These calculated values have been blurred a little, so none is exact

- monoclinic HfO2, nearest-neighbor pair of zirconium in place of one hafnium atom and sulfur on the oxygen site: approximate HSE06 energy gain upon S_O(0) + Zr_Hf(0) → S_O–Zr_Hf(0) -0.21 eV